ML-r2SCAN+rVV10 with HSE06 band edges gives P3121 Te(10-10) on P3121 B2O3(01-11) a band offset VBM(film) − VBM(substrate) of 5.0 eV.
an ML model of the study of adsorption in HSE06+D4 (starting from r2SCAN's structures) gives the (110) face of Ag2HgSnSe4 (I-4) an adsorption energy of nitrogen from HSE06 with the D4 dispersion correction of 2.5 eV.
ML-r2SCAN with HSE06's shift predicts that amorphous Si0.46B0.35Zn0.19O1.635 (remark: a learned potential made the glass; this method failed a lab check) has an estimated E_g (Tauc) of 5.5 eV.
ML-r2SCAN+rVV10 with HSE06 band edges gives an In_As center in In2AlAs3 (I-4m2) (remark: further charges may be stable) an ε(+1/0) − E_v of 0.4 eV.
ML-r2SCAN+rVV10 with HSE06 band edges gives single-layer palladium diselenide supported on cobalt disilicide (111) (remark: this method failed a lab check) a φ_Bn of 1.0 eV.
ML-r2SCAN meta-GGA predicts that CaTiFe4 (F-43m) has a bare plasma frequency ω_pl of 3.5 eV.
ML-r2SCAN+rVV10 with HSE06 band edges predicts that SiGe(110) (F-43m) covered by Ba4Ta2O9(0001) (P6_3/m) has a band offset VBM(film) − VBM(substrate) of -1.4 eV.
ML-r2SCAN meta-GGA gives Sr2Ru2O7 (Fd-3m) an incompressibility of 162 GPa.
ML-r2SCAN meta-GGA predicts that Ba2Sc2O5 (Ima2) has a mean linear CTE at 300 K of 10 ppm/°C.
ML-r2SCAN meta-GGA predicts that CuAlMo2O8 (Pmm2) has a m_h* of 4 m_0.
ML-r2SCAN meta-GGA predicts that the (01-15) face of Mg2Co6B5Pt (R-3m) has a work function φ of 4.5 eV.
ML-r2SCAN meta-GGA predicts that the dinickel germanide–cadmium sulfide (000-1) interface has an interfacial energy σ of 1.0 J m⁻².
ML-r2SCAN meta-GGA gives a neutral O vacancy in DyGaO3 (Pnma) (O-rich) an E_form of 5.9 eV.
ML-HSE06 hybrid DFT predicts that the (101) face of CdClBr (P4/nmm) (from the bulk band edges) has an E_vac − E_VBM of 8.3 eV.
ML-r2SCAN meta-GGA predicts that the (301) face of AcP3O9 (C222_1) has an E_vac − E_VBM of 7.3 eV.
ML-r2SCAN meta-GGA predicts that the amorphous alumina–crystalline PtTc interface (remark: a learned potential made the glass) has an ideal work of separation with unrelaxed surfaces of 1.7 J m⁻².